Estimates for ideal, clean interfaces

Within surrogate r2SCAN+rVV10, a chalcopyrite ZnSnSb$_{2}$ (110)/half-Heusler YNiSb (110) stack is found to have a W$_{sep}$ of 1.85 J m-2. Within surrogate r2SCAN+rVV10, a face-centered cubic Ag (110)/tetragonal Nb$_{3}$Si$_{2}$ (100) stack is found to have a W$_{sep}$ of 2.49 J m-2. Within surrogate r2SCAN+rVV10, P21/m MoTe2(001) on I4/mcm CoSn2(100) is found to have a W$_{sep}$ of 0.58 J m-2. Within surrogate r2SCAN+rVV10, a bcc Cs (100)/hexagonal BeO (10-10) stack (remark: this method failed a lab check: work of separation) is found to have a W$_{sep}$ of 0.46 J m-2. a L10 NbIr (110)/D88 Ti$_{5}$Si$_{3}$ (10-11) stack was studied in surrogate r2SCAN+rVV10, where its W$_{sep}$ equals 4.74 J m-2. a tetragonal YB$_{4}$ (110)/hexagonal Ti$_{2}$InN (0001) stack was studied in surrogate r2SCAN+rVV10, where its W$_{sep}$ equals 4.5 J m-2. Within surrogate r2SCAN+rVV10, a WC-type MoP (0001)/tetragonal CdAs$_{2}$ (100) stack (remark: this method failed a lab check: work of separation) is found to have a W$_{sep}$ of 3.19 J m-2. Within surrogate r2SCAN+rVV10, a cubic Cu$_{3}$Au (111)/cubic TiN (100) stack is found to have a W$_{sep}$ of 1.68 J m-2. Within surrogate r2SCAN+rVV10, a tetragonal BAsO$_{4}$ (100)/tetragonal SrAu$_{2}$O$_{4}$ (112) stack is found to have a W$_{sep}$ of 1.24 J m-2. Within surrogate r2SCAN+rVV10, a cubic CoSi$_{2}$ (111)/antifluorite Na$_{2}$O (111) stack (remark: this method failed a lab check: work of separation) is found to have a W$_{sep}$ of 1.18 J m-2. Within surrogate r2SCAN+rVV10, a fcc Au (111)/rhombohedral RbLaSe$_{2}$ (0001) stack (remark: this method failed a lab check: work of separation) is found to have a W$_{sep}$ of 0.36 J m-2. Within surrogate r2SCAN+rVV10, a tetragonal HfO$_{2}$ (001)/rhombohedral AlF$_{3}$ (01-12) stack is found to have a W$_{sep}$ of 1.57 J m-2. a L10 NbIr (101)/trigonal CaCd$_{2}$Sb$_{2}$ (01-11) stack was studied in surrogate r2SCAN+rVV10 (remark: this method failed a lab check: work of separation), where its W$_{sep}$ equals 1.84 J m-2. Within surrogate r2SCAN+rVV10, a B2 TiRe (111)/cubic Si (111) stack (remark: this method failed a lab check: work of separation) is found to have a W$_{sep}$ of 5.34 J m-2. Within surrogate r2SCAN+rVV10, an α-Ta (100)/orthorhombic K$_{2}$PtS$_{2}$ (001) stack (remark: this method failed a lab check: work of separation) is found to have a W$_{sep}$ of 0.36 J m-2. Within surrogate r2SCAN+rVV10, an orthorhombic NiGe (011)/monoclinic HfO$_{2}$ (10-1) stack (remark: this method failed a lab check: work of separation) is found to have a W$_{sep}$ of 1.16 J m-2. Fm-3m LiI(100) on I4/mmm Ca4As2O(101) was studied in surrogate r2SCAN+rVV10, where its W$_{sep}$ equals 0.7 J m-2. C2/m Hf2Te(001) on Fd-3m ZrW2(100) was studied in surrogate r2SCAN+rVV10, where its W$_{sep}$ equals 2.5 J m-2. an α-Ta (110)/tetragonal BaNb$_{4}$O$_{6}$ (100) stack was studied in surrogate r2SCAN+rVV10, where its W$_{sep}$ equals 3.55 J m-2. Within surrogate r2SCAN+rVV10, Fd-3m NdPt2(110) on Pnma Sb2S3(100) (remark: this method failed a lab check: work of separation) is found to have a W$_{sep}$ of 1.71 J m-2. Within surrogate r2SCAN+rVV10, P63/mmc AuSn(10-11) on Fm-3m NaBr(100) (remark: this method failed a lab check: work of separation) is found to have a W$_{sep}$ of 0.4 J m-2. an orthorhombic AlTaO$_{4}$ (001)/rhombohedral NaRhO$_{2}$ (0001) stack was studied in surrogate r2SCAN+rVV10, where its W$_{sep}$ equals 0.97 J m-2. Within surrogate r2SCAN+rVV10, a cubic MgAu (100)/β-Mo$_{2}$N (001) stack is found to have a W$_{sep}$ of 2.41 J m-2. Within surrogate r2SCAN+rVV10, a C15 MgCu$_{2}$ (111)/A15 Nb$_{3}$Au (111) stack is found to have a W$_{sep}$ of 3.59 J m-2.